Machine-learning estimates, not calculations

ML-predicted HSE06 gives Be substituting for La next to Cu at an interstitial site in rhombohedral LaAlO3 a charge-neutral pair binding energy of 6 eV.

ML-estimated HSE06 predicts that Se on the O site paired with Ta substituting for Hf in monoclinic HfO2 has a binding energy when E_F lies at mid-gap of 0.22 eV.

ML-estimated HSE06 predicts that the O interstitial adjacent to a single Mo atom replacing Ga in beta-Ga2O3 in C2/m has an equilibrium binding energy at mid-gap of 0.98 eV.

surrogate HSE06 gives As on Sn's site next to Si on Sn's site in rutile SnO2 in P42/mnm a charge-conserving binding energy for As_Sn(+1) + Si_Sn(+1) → As_Sn–Si_Sn(+2) of 0.06 eV.

estimated HSE06 predicts that the Ga_Si-Pd_Si complex in diamond cubic Si has a stabilization energy of the pair in Ga_Si(-1) + Pd_Si(0) → Ga_Si–Pd_Si(-1) of 0.38 eV.

ML-predicted HSE06 gives La on Zr's site next to Zn on Zr's site in HfZrO4 in Pc (an ordered alloy) a binding energy (positive if they attract) (La_Zr(+1) + Zn_Zr(+1) → La_Zr–Zn_Zr(+2)) of 0.95 eV.

surrogate HSE06 gives the O_Si-Sc_Si complex in 4H-SiC an equilibrium binding energy at mid-gap of 1.01 eV.

ML-HSE06 gives substitutional sodium on the gallium sublattice paired with substitutional silicon on the indium sublattice in CuAu-I ordered InGaAs2 in P-4m2 (an ordered alloy) a complex binding energy for total charge -1 of 0.76 eV.